In₀.₅Ga₀.₅P/Al₀.₂₅Ga₀.₇₅As heterojunction grown on GaAs(001) by ML-HSE06 + spin-orbit coupling (remark: this method failed a lab check) → Ev(In₀.₅Ga₀.₅P) - Ev(Al₀.₂₅Ga₀.₇₅As) -0.3 eV
aluminum phosphide/Si₀.₀₉₃₇₅Ge₀.₉₀₆₂₅ heterojunction grown on Si₀.₇₁₈₇₅Ge₀.₁₈₇₅Sn₀.₀₉₃₇₅(001) by ML-HSE06 + spin-orbit coupling (remark: this method failed a lab check) → Ev(AlP) - Ev(Si₀.₀₉₃₇₅Ge₀.₉₀₆₂₅) -1.5 eV